Machine-learning estimates for materials that may not exist (not simulated directly)

crystal  symmetry  functional  result
Y5Pd2B6  R-3m, rhombohedral  ML-DFT-r2SCAN  volumetric mass density 5.93 g/cm3
Ac4Se5O  C2/m  ML-r²SCAN+rVV10 shifted to the HSE06 gap  real part of the complex refractive index at 589 nm 2.60
InNiPdCo  F-43m, cubic  ML-DFT-r2SCAN  abs. cross section per particle volume (small sphere in water, 700–1350 nm) 5.48 μm²/μm³
LaCo3Sc  P4mm, tetragonal  ML-DFT-r2SCAN  reflectivity (633 nm) 57.5 %